{"compound": "Ga2 Gd1 Pt1", "space_group": "Cmcm, orthorhombic", "method": "ML-DFT-r2SCAN", "states at the Fermi level [per eV per atom]": 0.388}
{"compound": "Pd2 Rh1 Sr6", "space_group": "P21/c, monoclinic", "method": "ML-DFT-r2SCAN", "states at the Fermi level [per eV per atom]": 0.518}
{"compound": "Ag3 Ga2", "space_group": "Immm, orthorhombic", "method": "ML-DFT-r2SCAN", "states at the Fermi level [per eV per atom]": 0.276}
{"compound": "CaIn7Fe2Au2", "space_group": "P-3m1", "method": "ML-DFT-r2SCAN", "states at the Fermi level [per eV per atom]": 0.458}
{"compound": "Ca1 Ga1 La1 Mg5", "space_group": "Pmc21, orthorhombic", "method": "ML-DFT-r2SCAN", "states at the Fermi level [per eV per atom]": 0.549}
{"compound": "Cu2 In1 V1", "space_group": "P4/mmm, tetragonal", "method": "ML-DFT-r2SCAN", "states at the Fermi level [per eV per atom]": 0.366}
{"compound": "Ni5 Si2 Y1", "space_group": "Immm, orthorhombic", "method": "ML-DFT-r2SCAN", "states at the Fermi level [per eV per atom]": 0.512}
{"compound": "LaAg3Ta", "space_group": "P21/m", "method": "ML-DFT-r2SCAN", "states at the Fermi level [per eV per atom]": 0.582}
{"compound": "Al8 Ca4 Co1 Ga6 Pt1 Sn6", "space_group": "P1, triclinic", "method": "ML-DFT-r2SCAN", "states at the Fermi level [per eV per atom]": 0.235}
{"compound": "Al1 Cu1 Ni6", "space_group": "P4/mmm, tetragonal", "method": "ML-DFT-r2SCAN", "states at the Fermi level [per eV per atom]": 0.689}
{"compound": "Be1 Mo4 Ta1", "space_group": "P4/mmm, tetragonal", "method": "ML-DFT-r2SCAN", "states at the Fermi level [per eV per atom]": 0.498}
{"compound": "Ge6 Mn4 Rh7", "space_group": "Im-3m, cubic", "method": "ML-DFT-r2SCAN", "states at the Fermi level [per eV per atom]": 0.354}